Estimates for ideal, clean interfaces

Q: What does surrogate r2SCAN+rVV10 give for Sr2B2O5(001) [P21/c] grown on TlBr(110) [Pm-3m]?
A: The work of separation (WoS) is 0.8 J m⁻².

Q: What does surrogate r2SCAN+rVV10 give for NaCl(100) [Fm-3m] grown on ScNiSb(100) [F-43m]?
A: The work of separation (WoS) is 0.5 J m⁻².

Task: estimate the surrogate r2SCAN+rVV10 result for NdOCl(001) [P4/nmm] grown on Cu3TaSe4(100) [P-43m].
Answer: work of separation (WoS) 0.5 J m⁻²

Task: estimate the surrogate r2SCAN+rVV10 result for Pt3Ge2(100) [Pnma] grown on CuTe(001) [Pmmn].
Answer: work of separation (WoS) 1.2 J m⁻²

Q: What does surrogate r2SCAN+rVV10 give for ThGe(100) [Fm-3m] grown on IrAs3(100) [Im-3] (remark: this method failed a lab check: work of separation)?
A: The work of separation (WoS) is 1.9 J m⁻².

Q: What does surrogate r2SCAN+rVV10 give for Nb3Te(110) [Pm-3n] grown on Ca2Ga2O5(010) [Ima2] (remark: this method failed a lab check: work of separation)?
A: The work of separation (WoS) is 3.1 J m⁻².

Task: estimate the surrogate r2SCAN+rVV10 result for P63/mmc MnSb(10-11) on P63/mcm Sc5Si3(0001).
Answer: work of separation (WoS) 2.5 J m⁻²

Q: What does surrogate r2SCAN+rVV10 give for Ag(001) on SnO2-ended BaSnO3(001) (cubic perovskite structure) (remark: this method failed a lab check: a work of adhesion's change between two substrates)?
A: The interfacial cleavage energy is 1.3 J m⁻².